Output of a DFT surrogate for materials that may not exist (not simulated directly):

Q: What does ML-DFT-r2SCAN give for Sr₂Pd₄InGa₃ in P4̄m2, tetragonal?
A: The bulk modulus B0 is 84 GPa.

Task: estimate the ML-r²SCAN+rVV10 result for Si₂₈H₂₀Cl₂F₁₀As₂Pt in P1̄, triclinic.
Answer: predicted energy band gap 1.94 eV

Task: estimate the ML-r²SCAN+rVV10 result for the (0001) surface of RbNi6In4 in P-3m1.
Answer: workfunction 2.10 eV

Task: estimate the ML-r²SCAN+rVV10 result for Ge₁₂H₁₃N₃O₅ in P1̄, triclinic.
Answer: E_f -0.47 eV atom⁻¹

Q: What does ML-DFT-r2SCAN give for a-LaHfOxNy (La:Hf = 54:46, O:N = 90:10) (remark: a learned potential made the glass)?
A: The ε(0) is 23.2.

Task: estimate the ML-r²SCAN with HSE06 band edges result for sulfur on the fluorine site (S_F) in yttrium fluoride (YF₃) in P6₃/m, hexagonal (remark: further charges may be stable).
Answer: transition level ε(1+/0) measured from the VBM 3.93 eV

Q: What does ML-r²SCAN+rVV10 give for a-B₀.₈₉Al₀.₁₁O₁.₅ (remark: a learned potential made the glass)?
A: The energy of formation is -2.62 eV atom⁻¹.

Task: estimate the ML-r²SCAN+rVV10 result for Ba21Ca3V8Te5Se35 in Pmma (remark: without LO-TO splitting).
Answer: maximum zone-center phonon frequency (no LO-TO splitting) 349 cm⁻¹

Task: estimate the ML model of a dielectric-dependent hybrid with spin–orbit coupling result for the Sr₀.₅Ba₀.₅HfO₃/lead zirconate interface, coherently strained to (001)-oriented Y₀.₅Bi₀.₅Sc₀.₂₅Lu₀.₇₅O₃ (remark: this method failed a lab check).
Answer: hole barrier from Ba₀.₅Sr₀.₅HfO₃ into PbZrO₃ -1.23 eV

Q: What does ML-DFT-r2SCAN give for RbNaB6O10 in Cmmm?
A: The valence-band hole effective mass is 6.2 m₀.

Q: What does ML-r²SCAN with HSE06 band edges give for Ti on Nb's site in LuNbO4 in C2/c (in the growth that favours it most) (remark: further charges may be stable)?
A: The ΔHf (EF = E_VBM + Eg/2) is -0.51 eV.

Task: estimate the ML-DFT-r2SCAN result for a-Al₀.₄₆Sn₀.₀₇B₀.₄₇ (remark: a learned potential made the glass; the modulus is about 15% above a fully relaxed glass's).
Answer: Young's modulus E 129 GPa

Q: What does ML-r²SCAN+rVV10 give for a SrLaSe₂F(0 0 1) slab in P4/nmm, tetragonal (from the bulk band edges)?
A: The ionization potential is 5.13 eV.

Task: estimate the ML-DFT-r2SCAN result for the (011) surface of CaTh4(AsO4)6 in C2.
Answer: ionization potential 7.17 eV

Q: What does ML-r²SCAN+rVV10 give for scandium pyrogermanate (Sc₂Ge₂O₇) in P2₁/m, monoclinic?
A: The shear elastic modulus is 58 GPa.

Task: estimate the ML-DFT-HSE06 result for a-Al₀.₅₅Y₀.₃₅Ta₀.₁O₁.₆ (remark: a learned potential made the glass).
Answer: predicted Eg including tail states 5.23 eV

Q: What does ML-DFT-r2SCAN give for lithium metavanadate (LiVO₃) in C2/c, monoclinic?
A: The high-frequency dielectric constant ε∞ is 3.50.

Task: estimate the ML-DFT-r2SCAN result for a neutral Sb vacancy in Sn4Sb2AsSe in Fmm2 (Sb-rich).
Answer: ΔEf 0.88 eV

Task: estimate the ML-DFT-HSE06 result for SrMgCu8As4 in R3m.
Answer: predicted energy band gap 0.00 eV

Q: What does ML-DFT-HSE06 give for SrTiNiGe2 in I-4m2?
A: The predicted energy band gap is 0.00 eV.

Q: What does ML-r²SCAN+rVV10 give for Mg₅TeSe₂S₂ in I4̄m2, tetragonal?
A: The shear elastic modulus is 17.7 GPa.

Task: estimate the ML-DFT-r2SCAN result for Y₃Ni₇As₄ in C2/m, monoclinic.
Answer: electron-phonon resistivity at 300 K 76 micro-ohm cm

Q: What does ML-DFT-r2SCAN give for a Ca₃Mg₃ScGaAu₂(0 0 1) slab in P2/m, monoclinic?
A: The surface energy per unit area is 0.73 J m⁻².

Q: What does ML-DFT-r2SCAN give for Ag and Ir on each other's sites in Sc6Ir2Ag in Immm (charge: 0)?
A: The defect formation energy E_form of a closely spaced antisite pair is 0.52 eV.

Q: What does ML-r²SCAN+rVV10 give for a PbYSe₂F(1 0 3) slab in P4/nmm, tetragonal?
A: The ionization potential is 4.88 eV.

Q: What does ML-DFT-r2SCAN give for Dy₂AsN in R3̄m, rhombohedral?
A: The E_f is -1.76 eV atom⁻¹.

Task: estimate the ML-DFT-r2SCAN result for the a-Al₂O₃/crystalline Ti₃HfC₄ interface (remark: a learned potential made the glass; this method failed a lab check).
Answer: effective work function (EWF) 4.71 eV

Task: estimate the ML-r²SCAN+rVV10 result for R-3m Ge4As2Te7(0001) on F-43m GaAs(110) (remark: this method failed a lab check).
Answer: ideal work of separation (W_sep) 0.29 J m⁻²

Q: What does ML-DFT-HSE06 give for an interstitial hydrogen atom (Hᵢ) in Pb₅Ti₅O₁₄ in P1, triclinic (remark: further charges may be stable)?
A: The transition level ε(1+/0) measured from the VBM is 1.12 eV.

Task: estimate the ML-DFT-r2SCAN result for a CdZnSnP₂S(0 1 0) slab in Cmc2₁, orthorhombic.
Answer: surface energy per unit area 0.51 J m⁻²

Task: estimate the ML-r²SCAN+rVV10 with HSE06 band edges result for an iridium(001) coating on strontium fluoride (110).
Answer: n-type Schottky barrier height 4.50 eV

Q: What does ML-DFT-HSE06 give for Pb₃(AsO₄)Br₃ in P2₁/m, monoclinic?
A: The high-frequency dielectric constant ε∞ is 4.37.